Estimates for ideal, clean interfaces

With ML-r2SCAN+rVV10, we obtain for rhombohedral PdCoO2(01-12) on top of D03-ordered Fe3Al(111) a work per unit area to separate the interface into two free surfaces of 3.17 J/m2.

With ML-r2SCAN+rVV10, we obtain for TiSi2(001) [Fddd] on top of rhombohedral GeSb2Te4(0001) (remark: this method failed a lab check: work of separation) a work per unit area to separate the interface into two free surfaces of 1.22 J/m2.